Formula & Symmetry & System & Method & Remark & Defect formation energy E^f for a mid-gap Fermi level [eV] \\
\hline
Sr2BeN2 & C2/m & Be on N's site, in the growth that favours it most & ML-r2SCAN with HSE06 band edges & further charges may be stable & 1.84 \\
Ga₂Al₂Sb₂O₉ & Pbam, #55 & antisite Ga on the Sb sublattice (GaSb), under the most favorable growth conditions for the defect & ML-r2SCAN with HSE06 band edges & further charges may be stable & 1.65 \\
Hf₃Pd₄Bi₄ & I4̄2m, #121 & vacant Bi site (VBi), under the most favorable growth conditions for the defect & ML-r2SCAN with HSE06 band edges & further charges may be stable & 3.82 \\
ZnGeSb₂ & I4̄2d, #122 & vacant Sb site (VSb), under the most favorable growth conditions for the defect & ML-r2SCAN+rVV10 with HSE06 band edges & further charges may be stable & 1.54 \\